Surrogate-model predictions

ML-predicted r²SCAN+rVV10 run on rhombohedral CdCN2(11-20)/tetragonal Ag2BaGeS4(110) interface finished: work of separation = 0.73 J/m²
ML-predicted r²SCAN+rVV10 run on hexagonal LiO(0001)/tetragonal CuInS2(101) interface finished: work of separation = 0.47 J/m²
ML-predicted r²SCAN+rVV10 run on cubic TaIr3(111)/hexagonal Ru(0001) interface finished: work of separation = 6.2 J/m²
ML-predicted r²SCAN+rVV10 run on trigonal Sc2C(0001)/L12 CuAu3(100) interface finished: work of separation = 3.58 J/m²
ML-predicted r²SCAN+rVV10 run on cubic HoTl(110)/cubic Li2Te(110) interface (remark: this method failed a lab check: work of separation) finished: work of separation = 0.82 J/m²
ML-predicted r²SCAN+rVV10 run on hexagonal AlB2(0001)/orthorhombic Nb2C(201) interface finished: work of separation = 4.32 J/m²
ML-predicted r²SCAN+rVV10 run on tetragonal V5Si3(101)/orthorhombic PbBr2(001) interface (remark: this method failed a lab check: work of separation) finished: work of separation = 1.25 J/m²
ML-predicted r²SCAN+rVV10 run on hexagonal Mo2GaC(0001)/1T-PdTe2(0001) interface finished: work of separation = 2.81 J/m²
ML-predicted r²SCAN+rVV10 run on Rh(111) on TiB(101) (FeB structure) (remark: this method has passed no lab check, and failed one on pairs that react) finished: work of separation = 4.75 J/m²
ML-predicted r²SCAN+rVV10 run on rhombohedral BaGeF6(10-10)/monoclinic LuTaO4(010) interface finished: work of separation = 0.52 J/m²
ML-predicted r²SCAN+rVV10 run on rhombohedral Y2C(10-14)/tetragonal WO3(001) interface (remark: this method failed a lab check: work of separation) finished: work of separation = 3.85 J/m²
ML-predicted r²SCAN+rVV10 run on AgMg(110) coating on CaCO3(10−14) (calcite structure) (remark: this method failed a lab check: a work of adhesion's change between two substrates) finished: work of separation = 0.73 J/m²
ML-predicted r²SCAN+rVV10 run on CuAu(101) on LaPO4(010) (monazite structure) (remark: this method failed a lab check: a work of adhesion's change between two substrates) finished: work of separation = 0.53 J/m²
ML-predicted r²SCAN+rVV10 run on orthorhombic Nb2C(100)/hexagonal LaZn5(11-21) interface finished: work of separation = 3.34 J/m²
ML-predicted r²SCAN+rVV10 run on P4/mbm Hf3Si2(100) on Pnma Ni2Si(100) finished: work of separation = 5.05 J/m²
ML-predicted r²SCAN+rVV10 run on monoclinic Cu2GeS3(010)/cubic ScNiBi(110) interface finished: work of separation = 1.72 J/m²